| formula | space group | functional | remark | result |
|---|---|---|---|---|
| Nb3Pt (100) (Pm-3n)/Co3O4 (110) (Fd-3m) interface | - | ML-r²SCAN+rVV10 | this method failed a lab check | work of interfacial separation 4.15 J/m^2 |
| Ba4Ca2Si6O12(CN2)3N2 | #2 | ML-PBE0 | - | electronic contribution to the dielectric constant 2.93 |